Values estimated by a neural network for materials that may not exist

According to ML-r2SCAN+rVV10, SnH5C2AsO3 [Cc] has a hole mass of 3.5 m_e.
According to ML-r2SCAN+rVV10, Cu2WTe4 [Pban] has an energy of formation of -0.05 eV/atom.
According to ML-HSE06 on a learned potential's paths, Se interstitial migration in MgBe3Se4 [R3m] (path: the easiest) has a migration barrier of 0.29 eV.
At the ML-r²SCAN level, Rb3Al3Sn2F16 [P-1] (at 300 K) shows an isotopically pure lattice thermal conductivity of 0.94 W/(m K).
According to ML-r2SCAN+rVV10 with HSE06 band edges, Au(111) on CaWO4(112) (scheelite structure) has an electron barrier of 2.11 eV.
At the ML-r2SCAN+rVV10 level, a Sr2InRuO6(010) slab [Pc] shows a surface energy of 1.49 J/m2.
At the ML-r²SCAN level, CaSn2O5 [C2/c] shows an electronic permittivity of 3.76.
At the ML-r²SCAN level, Sr2BiInSe5 [Cmc21] shows a mean lattice thermal conductivity with one isotope of each element at 300 K by the Boltzmann equation in r2SCAN of 1.02 W/(m K).
At the ML-r²SCAN level, Na2GeO3 (sodium metagermanate) [Cm] shows a mean lattice thermal conductivity with one isotope of each element at 300 K by the Boltzmann equation in r2SCAN of 4.2 W/(m K).
According to ML-r²SCAN, Sr15In14O37 [P2/m] has an electronic permittivity by r2SCAN of 3.98.
At the ML-r2SCAN+U level, Sr4Pu4Fe3RuO24 [Pccn] shows an energy of formation of -2.45 eV/atom.
According to ML-r2SCAN+rVV10 with HSE06 band edges, Ni on Er's site in CsErCdTe3 [Cmcm] (in the growth that favours it most) (remark: further charges may be stable) has a formation energy with Fermi level in mid gap of 0.87 eV.